Machine-learning estimates, not calculations

We ran ML-estimated r2SCAN+rVV10 on Pt(111) on V-ended V2AlC(0001) (211 MAX structure) (remark: this method has passed no lab check, and failed one on pairs that react) and found that its work of separation W_sep is 6.27 J/m^2.

We ran ML-estimated r2SCAN+rVV10 on R32 Ni3Se2(01-12) on Pbcn W2C(101) and found that its work of separation W_sep is 2.97 J/m^2.

When tetragonal Tb2O2Te(103)/β-PbF2(110) is calculated with ML-estimated r2SCAN+rVV10, the work of separation W_sep is 1.04 J/m^2.

When orthorhombic NiGe(101)/cubic ZnSe(111)A is calculated with ML-estimated r2SCAN+rVV10 (remark: this method failed a lab check: work of separation), the work of separation W_sep is 0.97 J/m^2.

We ran ML-estimated r2SCAN+rVV10 on rhombohedral KErS2(0001)/cubic Rb2TeCl6(111) and found that its work of separation W_sep is 0.32 J/m^2.

We ran ML-estimated r2SCAN+rVV10 on CaFe2O4-type SrY2O4(001)/cubic Ge(111) and found that its work of separation W_sep is 1.37 J/m^2.

We ran ML-estimated r2SCAN+rVV10 on tetragonal Sn(110)/cubic Xe(100) (remark: this method failed a lab check: work of separation) and found that its work of separation W_sep is 0.18 J/m^2.

We ran ML-estimated r2SCAN+rVV10 on tetragonal Ti4O5(001)/monoclinic HfO2(11-1) (remark: this method failed a lab check: work of separation) and found that its work of separation W_sep is 1.95 J/m^2.

We ran ML-estimated r2SCAN+rVV10 on P6/mmm YB2(10-11) on P21/m TaS3(10-2) and found that its work of separation W_sep is 1.69 J/m^2.

We ran ML-estimated r2SCAN+rVV10 on Cmcm LaRh(010) on P-6m2 MoC(10-10) and found that its work of separation W_sep is 3.32 J/m^2.

We ran ML-estimated r2SCAN+rVV10 on F-43m GaAs(110) on I-42m Cu2CdGeSe4(001) and found that its work of separation W_sep is 0.45 J/m^2.

We ran ML-estimated r2SCAN+rVV10 on α-V2C(111)/trigonal HfS2(0001) (remark: this method failed a lab check: work of separation) and found that its work of separation W_sep is 1.97 J/m^2.

When orthorhombic PtSi(100)/anti-ThCr2Si2-type Gd2BiO2(101) is calculated with ML-estimated r2SCAN+rVV10, the work of separation W_sep is 1.73 J/m^2.

When Ru(0001)/NaTaO3(010) is calculated with ML-estimated r2SCAN+rVV10 (remark: this method failed a lab check: a work of adhesion's change between two substrates), the work of separation W_sep is 0.94 J/m^2.

When cubic Cu3Au(110)/trigonal Ag2BaS2(0001) is calculated with ML-estimated r2SCAN+rVV10 (remark: this method failed a lab check: work of separation), the work of separation W_sep is 1.78 J/m^2.

We ran ML-estimated r2SCAN+rVV10 on orthorhombic V6Si5(010)/L10 MnPt(110) and found that its work of separation W_sep is 3.74 J/m^2.

We ran ML-estimated r2SCAN+rVV10 on hexagonal Ta3AlC2(0001)/cubic Ir(111) and found that its work of separation W_sep is 6.44 J/m^2.

We ran ML-estimated r2SCAN+rVV10 on Im-3m Cr(100) on P-421m AgYTe2(100) (remark: this method failed a lab check: work of separation) and found that its work of separation W_sep is 1.27 J/m^2.

When monoclinic Ni3Sn4(001)/fcc Au(100) is calculated with ML-estimated r2SCAN+rVV10, the work of separation W_sep is 2.36 J/m^2.

When hcp Os(0001)/hexagonal AgCoO2(0001) is calculated with ML-estimated r2SCAN+rVV10 (remark: this method failed a lab check: work of separation), the work of separation W_sep is 2.92 J/m^2.

We ran ML-estimated r2SCAN+rVV10 on C2/m NbAs2(001) on P63/mmc Lu(0001) and found that its work of separation W_sep is 4.29 J/m^2.

We ran ML-estimated r2SCAN+rVV10 on cubic VN(100)/tetragonal Ba2ZnN2(001) (remark: this method failed a lab check: work of separation) and found that its work of separation W_sep is 1 J/m^2.

We ran ML-estimated r2SCAN+rVV10 on L10 MnPt(110)/cubic SrTiO3(110) (remark: this method failed a lab check: work of separation) and found that its work of separation W_sep is 1.37 J/m^2.

When hexagonal Mg(0001)/rhombohedral MoB2(10-14) is calculated with ML-estimated r2SCAN+rVV10, the work of separation W_sep is 2.53 J/m^2.

We ran ML-estimated r2SCAN+rVV10 on hexagonal ZrB2(10-11)/tetragonal Zr5Te4(110) and found that its work of separation W_sep is 1.61 J/m^2.

We ran ML-estimated r2SCAN+rVV10 on bcc V(100)/hexagonal TiB2(0001) and found that its work of separation W_sep is 6.89 J/m^2.

We ran ML-estimated r2SCAN+rVV10 on tetragonal Mo3B2(100)/cubic CsBr(100) (remark: this method failed a lab check: work of separation) and found that its work of separation W_sep is 0.93 J/m^2.

We ran ML-estimated r2SCAN+rVV10 on cubic LaRh2(110)/CsCl-type HoHg(110) and found that its work of separation W_sep is 3.07 J/m^2.

When tetragonal CsAuCl3(112)/rhombohedral RbDyO2(10-14) is calculated with ML-estimated r2SCAN+rVV10, the work of separation W_sep is 0.41 J/m^2.

When tetragonal BaAu2O4(110)/orthorhombic Al4CO4(110) is calculated with ML-estimated r2SCAN+rVV10, the work of separation W_sep is 1.19 J/m^2.

When tetragonal TiSb2(101)/tetragonal Ca4As2O(001) is calculated with ML-estimated r2SCAN+rVV10 (remark: this method failed a lab check: work of separation), the work of separation W_sep is 0.89 J/m^2.

When α-V2C(010)/orthorhombic NiSi(011) is calculated with ML-estimated r2SCAN+rVV10, the work of separation W_sep is 4.02 J/m^2.